In place of calculations or measurements, all entries below give a machine-learned model's estimate of what the named method would yield. Some random noise has been added.

With surrogate r2SCAN, the separation energy per unit area (after relaxation, impurity kept on the side that minimizes the energy) for an overlayer of Cu(001) on corundum-type Al2O3(0001) with 6.0 atoms of F per square nanometre at the buried interface (remark: not checked against measurements) is 0.54 J/m².
Surrogate r2SCAN+rVV10 puts the relaxed adhesion energy (work per area to split the interface, minimized over which surface keeps the impurity) for a film of Cu(001) on CoSi(110) (FeSi structure) with a sheet density of 1.3e15 Mn atoms per cm² at the interface (remark: this method has passed no lab check, and failed one on pairs that react) at 3.8 J/m².
Within surrogate r2SCAN+rVV10, the impurity-modified work of separation for the Cr(110)/tetragonal zirconia-type HfO2(101) interface after the addition of H at a dose of 5.4e14 cm^-2 (remark: this method failed a lab check: a work of adhesion's change between two substrates) comes to about 1.55 J/m2.
[surrogate r2SCAN] The work of adhesion (energy per area to part the interface into relaxed surfaces, leaving the impurity where the energy is lower) for the Bi(0001)/baddeleyite-type ZrO2(-111) junction incorporating S at 3.8 atoms per nm² (remark: not checked against measurements) is about 0.2 J/m2.
In the case of W(110) deposited over 1.3e15 atoms/cm² of P on tugarinovite-type WO2(111) (remark: this method has passed no lab check, and failed one on pairs that react), the impurity-modified work of separation from surrogate r2SCAN+rVV10 is 0.63 J/m2.
For the Pb(111)/Pb-ended tetragonal perovskite-type PbTiO3(100) boundary decorated with 2.4e14 Ti atoms per square centimetre (remark: not checked against measurements), surrogate r2SCAN gives the relaxed work of separation as 0.04 J/m².
Result for Cr(110)/rock salt-type MgO(110) with N at a dose of 8.0e14 cm^-2 between film and substrate (remark: this method failed a lab check: a work of adhesion's change between two substrates), surrogate r2SCAN+rVV10 level, interfacial work of separation: 1.57 J/m².
With exchange and correlation described by surrogate r2SCAN+rVV10, the relaxed film-substrate work of separation for the Cu(111)/HfO2(111) (baddeleyite structure) interface with Cl at 1/4 monolayer coverage (remark: this method failed a lab check: a work of adhesion's change between two substrates) is 0.52 J/m2.
The entry for the Co(0001)/Al-ended Ti2AlN(0001) (211 MAX structure) stack with an amount of F equivalent to 0.46 ML between the layers (remark: this method has passed no lab check, and failed one on pairs that react) records the surrogate r2SCAN+rVV10 interfacial work of separation as 2.5 J/m².
In surrogate r2SCAN, the work of separation (relaxed separated slabs minus the joined interface, per unit area, with the impurity on its preferred side) associated with In(101) on zircon-type HfSiO4(101) with an amount of B equivalent to 0.90 ML between them (remark: not checked against measurements) is 0.87 J/m².
Method: surrogate r2SCAN; property: film-substrate work of separation (including relaxation, with the impurity remaining on the surface where it is more stable); structure: the Ir(111)/rock salt-type KCl(001) boundary decorated with 12.3 C atoms per square nanometre (remark: not checked against measurements); value: about 0.10 J/m2.
Note that the surrogate r2SCAN+rVV10 relaxed work of separation (impurity left on the energetically preferred surface) for an interface holding 12.8 Ti atoms per square nanometre between CuAu(101) and TiSi2(010) (C49 structure) (remark: this method has passed no lab check, and failed one on pairs that react) is 3.9 J/m2.
For Cu(001) on rutile-type SnO2(110) with an amount of C equivalent to 2/3 ML where the two meet (remark: this method failed a lab check: a work of adhesion's change between two substrates), surrogate r2SCAN+rVV10 gives the interfacial work of separation (both surfaces relaxed, impurity retained by the one that binds it more strongly) as 0.4 J/m².
For the relaxed interfacial work of separation for In2O3(110) (bixbyite structure) coated with AgMg(110), with 0.61 ML of S at the boundary (remark: not checked against measurements), the surrogate r2SCAN value is 1.6 J/m2.
For the relaxed work of separation (cost per unit area of detaching the film, with the impurity on the more favourable face) of SiO2(001) (α-cristobalite structure) coated with TiN(001), with 2.1 atoms/nm² of S at the boundary (remark: not checked against measurements), surrogate r2SCAN yields about 1.03 J/m2.
